{"formula": "P7Sn", "sg": "P21/c, #14", "xc": "ML-r²SCAN", "hole mass [m_e]": 0.7}
{"formula": "Co2InSc(100) surface", "sg": "Fm-3m, #225", "xc": "ML-r²SCAN", "surface energy [J/m2]": 1.8}
{"formula": "NNaSn", "sg": "P63mc, #186", "xc": "ML-r2SCAN+rVV10", "remark": "without LO-TO splitting", "highest zone-center phonon frequency [cm-1]": 536}
{"formula": "KTa2SbSi6N12", "sg": "R3m", "case": "(10-17) surface", "xc": "an ML model of the study of adsorption in HSE06+D4 (starting from r2SCAN's structures)", "adsorption energy of O by HSE06+D4 [eV]": 0.0}
{"formula": "Ca7Cu4NiO12", "sg": "P3m1", "case": "(01-12) surface", "xc": "ML-r²SCAN", "surface energy [J/m2]": 0.9}
{"formula": "F6NaPtRb", "sg": "P312, #149", "xc": "ML-r²SCAN", "hole mass [m_e]": 28}
{"formula": "ZnCrIrO6", "sg": "P2/c", "xc": "ML-r²SCAN", "shear modulus [GPa]": 67}
{"formula": "Li6UO6 (hexalithium uranate)", "sg": "R-3m, #166", "xc": "ML-r²SCAN", "electronic permittivity": 3.2}
{"formula": "GeH4 (germane)", "sg": "P-43m, #215", "xc": "ML-r2SCAN+rVV10", "bulk modulus [GPa]": 8}
{"formula": "Ba3InB9O18", "sg": "P63/m", "xc": "ML-HSE06", "estimated band gap [eV]": 6.6}
{"formula": "Tl2Cr5Ge8Mo11", "sg": "P63/mmc", "case": "(10-12) surface", "xc": "ML-r²SCAN", "adsorption energy of F by r2SCAN [eV]": -1.5}
{"formula": "CsNi2In9", "sg": "P6/mmm", "case": "(11-20) surface", "xc": "ML-RPBE", "adsorption energy of H by RPBE [eV]": -0.1}
{"formula": "MnPd5Zn6", "sg": "Immm, #71", "xc": "ML-GGA-PBEsol", "estimated band gap [eV]": 0.0}
{"formula": "IrSSb", "sg": "Pca21, #29", "xc": "ML-r²SCAN", "formation energy [eV/atom]": -0.6}
{"formula": "Ga8Ho7LuO24(111) surface", "sg": "Cm, #8", "xc": "ML-r²SCAN", "surface energy [J/m2]": 1.5}
{"formula": "MgAl4Hg2O9", "sg": "Fd-3m", "xc": "ML-r2SCAN+U", "remark": "without LO-TO splitting", "highest zone-center phonon frequency [cm-1]": 761}
{"formula": "Cs2Li3S3Si2Te3", "sg": "Cmm2, #35", "xc": "ML-r2SCAN+rVV10", "remark": "without LO-TO splitting", "highest zone-center phonon frequency [cm-1]": 552}
{"formula": "Al5Lu3Pt", "sg": "P-62m, #189", "xc": "ML-r²SCAN", "bulk modulus [GPa]": 100}
{"formula": "BaUON2", "sg": "P4/mmm", "xc": "ML-r²SCAN", "estimated band gap [eV]": 0.8}
{"formula": "SiC(110) [F-43m]/Cs2ZrCl6(110) heterostructure", "xc": "ML-r2SCAN+rVV10 with HSE06 band edges", "valence offset (film less substrate) [eV]": 2.6}
{"formula": "Ca2O4S2", "sg": "Pbcm, #57", "xc": "ML-r2SCAN+U+rVV10", "bulk modulus [GPa]": 77}
{"formula": "ZrNi2Ga on diamond(100)", "xc": "ML-r²SCAN", "interface energy [J/m²]": 3.7}
{"formula": "Al2ReTi(110) surface", "sg": "Fm-3m, #225", "xc": "ML-r²SCAN", "adsorption energy of F by r2SCAN [eV]": -1.8}
{"formula": "film of SrPd2(111) on Li3As(0001)", "xc": "ML-r2SCAN+rVV10 with HSE06 band edges", "remark": "this method failed a lab check", "electron barrier [eV]": -0.1}